formula  symmetry  method  phonon free energy at 100 K [meV/atom]
La6FeGe2Te14  P3  ML-DFT (r2SCAN)  9
Y₇MgZnSi₁₆Pt₇  Cmcm  ML-DFT (r2SCAN)  36
Sr₂TlGaO₅  Imma  ML-DFT (r2SCAN)  48
BaCaY₂F₁₀  Pmn2₁  ML-DFT (r2SCAN)  44
CrCu₄Sb₂RhO₁₂  P2₁2₁2₁  ML-r2SCAN+U  68
Yb₃Zn₂Bi₄O₁₂F₃  Cmm2  ML-DFT (r2SCAN)  48
BMo₁₆PS₃₄  R3̄  ML-DFT (r2SCAN)  50
Sr₂Zn(YO₃)₂  R3̄m  ML-DFT (r2SCAN)  48